Estimates for ideal, clean interfaces

compound & theory & remark & work of separation [J/m²] \\
\hline
Ta(110)/BaF2(111) & ML-predicted r2SCAN+rVV10 & this method failed a lab check: work of separation & 0.83 \\